According to ML-r²SCAN, NdBiHf2O7 in Cc has a mean electron effective mass of 1.01 m_e.